crystal	space group	system	method	remark	result
Au2B4Cu4YZn6	P4/mmm	-	ML-DFT (r2SCAN)	-	shear modulus 60 GPa
AlCrGaV	F-43m	-	ML-DFT (r2SCAN)	-	bulk modulus 111 GPa
BaTa on amorphous HfO2	-	-	ML-DFT (r2SCAN)	a learned potential made the glass; this method failed a lab check	effective work function 3.3 eV
AsMnV	Pnma	-	ML-DFT (r2SCAN)	-	plasma frequency 2.0 eV
SbSn3Ta12	Pmmm	-	ML-r2SCAN+rVV10	-	formation energy -0.1 eV per atom
amorphous Si0.34Al0.27Zr0.23B0.16O0.819N0.644	-	-	ML-DFT (r2SCAN)	a learned potential made the glass	static dielectric constant 11
V3Hf gate on amorphous ZrO2, interfacial oxygen 4.5 nm⁻²	-	-	ML-DFT (r2SCAN)	a learned potential made the glass	unrelaxed work of separation 3.8 J/m²
NaSbO3/BaTiO3 interface grown on NdGaO3(001)	-	-	an ML model of a dielectric-dependent hybrid + spin-orbit coupling	this method failed a lab check	electron barrier from the first layer into the second 0.9 eV
CdLu on amorphous ZrO2	-	-	ML-DFT (r2SCAN)	a learned potential made the glass; this method failed a lab check	effective work function 3.6 eV
KO6UV	P2_1/c	-	ML-DFT (r2SCAN)	-	hole mass 6 m_e
GeNaSe5Sr5	P-42m	(001) surface plane, from the bulk band edges	ML-r2SCAN+rVV10	-	ionization potential 3.4 eV
GdN4Sc3	P2/c	-	ML-DFT (r2SCAN)	-	electronic permittivity 11